Estimates from a network trained on simulations (not simulated directly).

ML-r2SCAN+rVV10 run on rubidium disulfide (space group P-62m, no. 189), (10-10) face finished: surface energy per unit area = 0.4 J/m2
ML-r2SCAN run on LaCa2Se2I3 (space group Cmcm), (011) surface finished: surface energy per unit area = 0.2 J/m2
ML-r2SCAN run on Pd9Lu2B6 (space group P6/mmm, no. 191), (11-21) face finished: surface energy per unit area = 1.5 J/m2
ML-r2SCAN run on SnAg2LaSi (space group I4mm, no. 107), (102) face finished: surface energy per unit area = 1.0 J/m2